Task: estimate the ML-r2SCAN+rVV10 result for a (11$\bar{2}$0)-oriented surface of As$_{2}$Ga$_{2}$Zn (P3m1, no. 156).
Answer: surface energy γ 0.71 J/m^2

Task: estimate the ML-DFT-PBEsol result for the (120) surface of Y3Ge (P42/n).
Answer: surface energy γ 1.19 J/m^2

Q: What does ML-r2SCAN+rVV10 give for a (11$\bar{2}$0)-oriented surface of CuDyGaGe$_{2}$Sb$_{4}$ (R3m, no. 160)?
A: The surface energy γ is 0.82 J/m^2.

Q: What does ML-DFT-r2SCAN give for the (100) surface of Y2MgSe2O2 (P21/c)?
A: The surface energy γ is 0.79 J/m^2.

Task: estimate the ML-DFT-r2SCAN result for a (1 1 0)-oriented surface of GeN$_{4}$NiSb$_{2}$ (I$\bar{4}$2m, no. 121).
Answer: surface energy γ 0.45 J/m^2

Task: estimate the ML-DFT-r2SCAN result for a (0 0 1)-oriented surface of Ag$_{3}$Au$_{4}$Ba$_{4}$Cd$_{4}$Pd$_{9}$ (C2/m, no. 12).
Answer: surface energy γ 0.80 J/m^2

Q: What does ML-DFT-r2SCAN give for a (01$\bar{1}$8)-oriented surface of RuZr$_{4}$ (R$\bar{3}$m, no. 166)?
A: The surface energy γ is 1.73 J/m^2.

Task: estimate the ML-DFT-r2SCAN result for a (01$\bar{1}$3)-oriented surface of CaCo$_{9}$Pt$_{2}$SrZn$_{32}$ (P$\bar{3}$m1, no. 164).
Answer: surface energy γ 1.22 J/m^2